At the ML-HSEsol level, ordered BeSe0.75S0.25 (space group Pmn21) shows a static dielectric constant of 7.4.